La2U3MnO12 in P21/m by ML-r2SCAN+U (remark: without LO-TO splitting) -> maximum zone-center phonon frequency (no LO-TO splitting) 722 cm⁻¹
MnAs₂Te₄ bilayer by ML-r2SCAN+rVV10 (remark: this method failed a lab check) -> work of separation 0.332 J m⁻²
amorphous Si80Al20 oxide by an ML model of a learned potential -> mass density (ρ) 2.25 g/cc
amorphous 58.2HfO₂·39.8SrO·2Y₂O₃ by ML-r2SCAN with HSE06's shift (remark: a learned potential made the glass; this method failed a lab check) -> predicted Tauc-plot optical bandgap 5.42 eV
triclinic SrGa₂GeN₄(122) surface in P1̄ by ML-r²SCAN -> specific surface energy 1.37 J m⁻²
triclinic Eu₂Mg₄AgAu₇ in P1̄ by ML-r²SCAN -> ωp 3.71 eV
orthorhombic BaNi₂F₆ in Pnma by ML-r2SCAN+U -> modulus of rigidity (G) 31.4 GPa
triclinic Sr₁₆IrOs₇S₃₂(101) surface in P1 by ML-r²SCAN -> specific surface energy 0.57 J m⁻²
Ti (0001) on a lithium niobate-structured LiTaO₃ (112̄0) substrate by ML-r2SCAN+rVV10 with HSE06 band edges -> barrier height ΦBn 0.86 eV
NbIr–3C-SiC (001) interface by ML-r2SCAN with HSE06 band edges (remark: this method failed a lab check) -> barrier height ΦBn 0.64 eV
Sr2HoInSe5 in Cmc21 by ML-DD-r2SCANH (remark: 4f levels left out) -> predicted energy gap 2.59 eV
junction between GaAs₁₋ₓPₓ (x = 0.8125) and Si₀.₀₉₃₇₅Ge₀.₈₁₂₅Sn₀.₀₉₃₇₅ on a (110) Ge substrate by ML-HSE06 + spin-orbit coupling (remark: this method failed a lab check) -> valence band offset Ev(first layer) − Ev(second layer) -0.96 eV
orthorhombic Cs₂In₂MnTe₂Cl₂ in Cmcm by ML-r2SCAN+rVV10 -> predicted energy gap 1.16 eV
tetragonal YTi₉SnSbO₈ in I4̄m2 by ML-r²SCAN -> predicted energy gap 0.00 eV
NaZn(CO3)(OH) in Pc by ML-HSE -> predicted energy gap 5.59 eV
silver containing dissolved lead at 400 kelvin by ML-r²SCAN -> GB segregation free energy -0.34 eV